Properties predicted by machine learning for possibly hypothetical materials (not simulated directly):

Task: estimate the ML-r2SCAN+rVV10 result for Y8Sc3SbTe4 (#59).
Answer: interband imaginary permittivity ε″ at 0.5 eV 53

Task: estimate the ML-r2SCAN+rVV10 result for HgAl2Te2S2 (#1) (at T = 300 K).
Answer: phonon frequency below which 90% of the heat is carried 89 cm⁻¹